Estimated by a model fitted to DFT

| Compound | Functional | Remark | Work of separation [J/m²] |
|---|---|---|---|
| R-3c Ni3C(01-12) on P-31c Ti6O(0001) | ML-predicted r2SCAN+rVV10 | - | 5.25 |
| tetragonal Ca₄P₂O(001) grown on orthorhombic BaSi₂O₅(100) | ML-predicted r2SCAN+rVV10 | - | 0.92 |
| cubic LuRh₂(110) grown on rhombohedral TlSbTe₂(10-14) | ML-predicted r2SCAN+rVV10 | this method failed a lab check: work of separation | 2.38 |
| Os(0001)/CeO₂(110) interface | ML-predicted r2SCAN+rVV10 | this method failed a lab check: a work of adhesion's change between two substrates | 1.72 |
| rhombohedral PdCoO₂(01-15) grown on monoclinic ZrTe₃(001) | ML-predicted r2SCAN+rVV10 | - | 1.3 |
| cubic NdPdBi(110) grown on cubic KBr(100) | ML-predicted r2SCAN+rVV10 | - | 0.47 |
| hexagonal Mg(0001) grown on cubic SrHg(100) | ML-predicted r2SCAN+rVV10 | - | 1.5 |
| trigonal Ti₂O(0001) grown on trigonal GeO₂(10-10) | ML-predicted r2SCAN+rVV10 | this method failed a lab check: work of separation | 5.2 |
| rhombohedral Y₂C(10-14) grown on cubic Nb₃Te(100) | ML-predicted r2SCAN+rVV10 | - | 2.71 |
| C2/m CuAl(10-1) on I4/mmm K2MgH4(001) | ML-predicted r2SCAN+rVV10 | this method failed a lab check: work of separation | 0.93 |
| cubic MgCu₂(100) grown on monoclinic ScTaO₄(010) | ML-predicted r2SCAN+rVV10 | this method failed a lab check: work of separation | 1.46 |
| C2/m Hf2Te(100) on P4/nmm Ba2OTe(001) | ML-predicted r2SCAN+rVV10 | this method failed a lab check: work of separation | 0.61 |